Estimates, from a fitted model

Columns: ML-estimated lattice parameter a [Å]; ML-estimated formation enthalpy [eV/at.]; ML-estimated thermal conductivity [W/m·K]
Ba1 Ca1 Mn2 O4 (P4/mmm): 4.448 -2.56 2.3
Fe1 Te8 V4 (P6_3/mmc): 6.37 -0.43 1.6
Na21 O16 Te12 Tl3 (R-3c): 8.46 -1.30 1.0
Br1 H2 I2 O2 Pb2 Zn1 (I4_1/acd): 8.40 -1.01 0.59
B3 Ba3 F5 Ni4 O9 (P6_3mc): 5.240 -2.69 3.3
Er0.75Tl0.25S (Fm-3m): 6.48 -1.99 4.6
B4CrHf (P6/mmm): 3.212 -0.72 45
InSb0.98N0.02 (F-43m): 6.67 -0.13 7.2
Ge9 Ni25 (P-3): 4.129 -0.28 8
Sr2Cd2SeF6 (Fd-3m): 8.24 -2.98 1.2
Pb0.552Cd0.273Sr0.175Cl1.2F0.8 (Fm-3m): 6.173 -2.01 0.50
Cl18 Cs2 Fe1 Nb6 (R-3): 9.65 -1.64 1.4
Cl9 Cs3 Tb2 (P6_3/mmc): 7.79 -2.56 0.70
Al12 Co1 Gd7 (R-3): 8.84 -0.52 11
Eu2BClN2 (R-3m): 4.473 -1.74 3.8
Mo0.42Sb0.58Se2 (R3m): 4.015 -0.35 1.6